Estimates, from a fitted model

compound | ML-estimated bandgap [eV]
Ba2SeO = 3.21
R-3m RbDyTe2 = 2.30
Cu1.7Ag0.3ZnSnS4 = 1.48
NaAl3P2S10 = 3.43
LiEuF3 = 3.72
Si0.9Sn0.1As = 1.27
AgSnSbS4 = 1.53
NiAsS3 = 1.28
CsNdSe4Si (P21, monoclinic) = 2.75
Cu1.172Na0.05Ga5.187Se7.591 = 1.83
Cs2KScH6 = 3.92
CdHOF = 4.77
Rb0.98Cs0.02B5BaO9 = 4.30
Cd0.7Mn0.3O = 2.13
Zn1.76Cd1.24P2 = 1.03
Ca0.23Fe0.77O = 1.27
KSn2Cl5 = 3.86
Cs3In2As3 (Cmce, orthorhombic) = 1.06
P63mc B0.1Ga0.9P = 2.07
GaO8Sr4Ta = 4.44
Ba1.812H2.618I0.04Br0.96 = 3.08
Sr2MnGe2TeS6 = 2.43
SmZnO2 = 3.24
CaTb3In9S19 = 1.51